These calculated values have been blurred a little, so none is exact

## m-hafnia, defect pair of an Y atom occupying a Hf lattice site and a Sr atom occupying a Hf lattice site
approximate HSE results
remark: the host may rearrange around Sr_Hf–Y_Hf(-1)
(−3/−1) transition level above the valence band: 1.39 eV

## gallium nitride (GaN), defect pair of a N vacancy and a S atom occupying a N lattice site
approximate HSE results
(0/+1) donor level above the valence band: 2.23 eV

## monoclinic zirconium dioxide, defect pair of an interstitial F atom and a Ti atom occupying a Zr lattice site
approximate HSE results
remark: Ti_Zr–F_i can rearrange into a lower defect
(−2/−1) double acceptor level above the valence band: 4.28 eV

## 4H-silicon carbide, defect pair of an interstitial O atom and a B atom occupying a C lattice site
approximate HSE results
(+1/+2) double donor level above the valence band: -0.19 eV

## aluminum nitride (AlN), defect pair of a N vacancy and a Si atom occupying an Al lattice site
approximate HSE results
(−3/−1) transition level above the valence band: 5.25 eV

## HfZrO4 (space group Pc), interstitial O next to interstitial O, an ordered alloy
approximate HSE results
remark: O_i–O_i(-4) may not be converged
(−4/0) transition level above the valence band: 2.2 eV